Estimates, from a fitted model

# ML-estimated band gap [eV]; ML-estimated bulk modulus [gigapascals]
Lu1 Rb1 S6 Te2 is 1.85, 22
LaMg2F7 is 9.91, 80
Ba1 C2 Fe1 O6 is 3.32, 72
TiK0.02Tl0.98Se2 is 0.58, 45
Ag1 Cd2 Ga1 Se4 is 1.44, 51
Bi2MoO4.2S1.8 is 1.56, 50
Cu0.7Ca0.3O is 1.16, 69
orthorhombic Ag1 S4 Sc1 Si1 (Imma) is 2.28, 66